A fitted model's guesses for possibly hypothetical materials (not simulated directly)

Formula  Space group  Case  Method  4ph percentage of the scattering rate of heat-carrying modes
PbSnO3  R-3  at 300 kelvin  ML-r2SCAN+rVV10  5.53
Rb4LiZn4Ag3Po8  I-4m2  at 300 kelvin  ML-r2SCAN+rVV10  21.3
Rb3Sc(PO4)2  P-3m1  at 300 kelvin  ML-r2SCAN  25.2
ZnAuI5  P-1  at 300 kelvin  ML-r2SCAN  18.8
LiGaS2  Pna21  at 300 K  ML-r2SCAN  8.8
CaNi2F6  P-31m  at 300 kelvin  ML-r2SCAN+U  7.0
MnMoH2F9  Fddd  at 300 kelvin  ML-r2SCAN+U  26.3
BaNb6O16  Amm2  at 300 kelvin  ML-r2SCAN  13.2
CuScGeSe4  I-4  at 300 kelvin  ML-r2SCAN+rVV10  14.2
Ta2Se9  C2/c  at 300 kelvin  ML-r2SCAN+rVV10  9.6
OsAs4  P21/c  at 300 kelvin  ML-r2SCAN  3.14
HgRuF6  R-3  at 300 kelvin  ML-r2SCAN  25.6